Compound; Theory; Remark; Rigid work of separation [J/m2]
crystalline Mo3Ni on SiO2; ML-r2SCAN meta-GGA; a learned potential made the glass; 1.56
Re3Zn on Al2O3, interfacial oxygen 2 nm⁻²; ML-r2SCAN meta-GGA; a learned potential made the glass; 1.73
In on Al2O3, interfacial oxygen 4.5 nm⁻²; ML-r2SCAN meta-GGA; a learned potential made the glass; 2.32
crystalline IrMo on ZrO2; ML-r2SCAN meta-GGA; a learned potential made the glass; 2.99